Neural-network predictions for known or invented materials:

## ML SnS contacted by Al(111)
ML-r2SCAN+rVV10 with HSE06 band edges results
remark: this method failed a lab check
electron Schottky barrier: 0.8 eV

## ML h-BN contacted by Bi(0001)
ML-r2SCAN+rVV10 with HSE06 band edges results
remark: this method failed a lab check
electron Schottky barrier: 2.8 eV

## ML α-In2Se3 (tetrahedral In down) contacted by Rh(100)
ML-r2SCAN+rVV10 with HSE06 band edges results
remark: this method failed a lab check
electron Schottky barrier: 0.1 eV

## ML PbI2 contacted by Nb2CS2
ML-r2SCAN+rVV10 with HSE06 band edges results
remark: this method failed a lab check
electron Schottky barrier: 1.6 eV

## ML α-In2Se3 (octahedral In down) contacted by VTe2
ML-r2SCAN+rVV10 with HSE06 band edges results
remark: this method failed a lab check
electron Schottky barrier: -0.2 eV

## ML ZrSe3 contacted by Pd(111)
ML-r2SCAN+rVV10 with HSE06 band edges results
remark: this method failed a lab check
electron Schottky barrier: 0.4 eV

## ML Sb2Te3 contacted by As(0001)
ML-r2SCAN+rVV10 with HSE06 band edges results
remark: this method failed a lab check
electron Schottky barrier: -0.1 eV

## monolayer ZrS3 on VTe2
ML-r2SCAN+rVV10 with HSE06 band edges results
remark: this method failed a lab check
electron Schottky barrier: 0.3 eV

## ML PtSe2 contacted by TaSe2
ML-r2SCAN+rVV10 with HSE06 band edges results
remark: this method failed a lab check
electron Schottky barrier: 1.3 eV

## ML antimonene contacted by Sc(0001)
ML-r2SCAN+rVV10 with HSE06 band edges results
remark: this method failed a lab check
electron Schottky barrier: 1.1 eV

## ML ZrS3 contacted by HfSiS
ML-r2SCAN+rVV10 with HSE06 band edges results
remark: this method failed a lab check
electron Schottky barrier: 0.2 eV

## ML WSSe (Se side down) contacted by TiTe2
ML-r2SCAN+rVV10 with HSE06 band edges results
remark: this method failed a lab check
electron Schottky barrier: 1.6 eV

## ML phosphorene contacted by Ni(100)
ML-r2SCAN+rVV10 with HSE06 band edges results
remark: this method failed a lab check
electron Schottky barrier: 0.5 eV

## monolayer MoTe2 on Mo(111)
ML-r2SCAN+rVV10 with HSE06 band edges results
remark: this method failed a lab check
electron Schottky barrier: 0.6 eV

## ML arsenene contacted by TiSe2
ML-r2SCAN+rVV10 with HSE06 band edges results
remark: this method failed a lab check
electron Schottky barrier: 1.7 eV

## ML ZrNCl contacted by In(101)
ML-r2SCAN+rVV10 with HSE06 band edges results
remark: this method failed a lab check
electron Schottky barrier: 0.2 eV